Estimates, from a fitted model

# ML-estimated phonon thermal conductivity [W/(m K)]; ML-estimated mean atomic volume [Å³]; ML-estimated bulk modulus [GPa]; ML-estimated Debye temperature θ_D [K]; ML-estimated elastic modulus [GPa]
Sc$_{0.4}$Hf$_{0.6}$Al$_3$ 10.2 17.24 97 506 187
ZrBiRh 9.5 21.3 129 276 151
B$_2$CdTe$_4$ 2.66 25.5 40.7 202 55
Eu$_{0.48}$Sr$_{0.48}$Fe$_4$Sb$_{11.94}$ 1.48 22.8 85 281 118
Ga$_3$Pd 1.77 16.70 100 301 114
Pb$_{0.9}$Sn$_{0.1}$S 1.04 26.0 50 199 70
La$_{0.89}$Ni$_{1.6}$Sb$_{12.02}$Pd$_{2.4}$ 1.47 24.1 85 236 101
MoNiP$_2$ 15.6 13.30 187 528 276